Surrogate-model predictions (not simulated directly):

| Compound | Symmetry | Functional | Energy of the next conduction band above the lowest one [eV] |
|---|---|---|---|
| AgScTe₂ | No. 164 | ML-DFT-r2SCAN | 1.25 |
| Br₆PdTl₂ | No. 225 | ML-r²SCAN+rVV10 | 1.30 |